Estimates from a network trained on simulations (not first-principles results):

ML-r2SCAN meta-GGA gives the La₂Zn₃Si₅ (1 1 0) surface in No. 115 a WF of 3.77 eV.

ML-DFT (PBEsol) gives La₂CoN₃ in No. 71 a ΔE_f of -1.03 eV atom⁻¹.